Calculated results with some random noise added

Q: What does approximate HSE06 give for a complex of Ge on the C sublattice and the As_C substitutional defect at nearest-neighbour separation in diamond (remark: As_C–Ge_C(-1) has rearranged away from the named sites; the host may rearrange around As_C–Ge_C(-1))?
A: The +1/-1 level below the conduction band minimum is 1.21 eV.

Q: What does approximate HSE06 give for a nearest-neighbor pair of Si on the Hf site and F substituting for O in hafnon, HfSiO4?
A: The 0/-1 transition level relative to the CBM (downward) is 1.98 eV.

Task: estimate the approximate HSE06 result for interstitial Cl in diamond cubic Si (space group Fd-3m).
Answer: ε(+1/0) measured down from the conduction band edge 0.74 eV

Q: What does approximate HSE06 give for a missing Ga atom beside substitutional B on the Ga sublattice in wurtzite GaN (remark: B_Ga–v_Ga can rearrange into a lower defect)?
A: The transition level below conduction band (+1/0) is 2.28 eV.

Task: estimate the approximate HSE06 result for the O-on-C substitution and N occupying one C site on neighbouring sites in 4H-SiC (space group P63mc).
Answer: +1/-1 transition level relative to the CBM (downward) 0.14 eV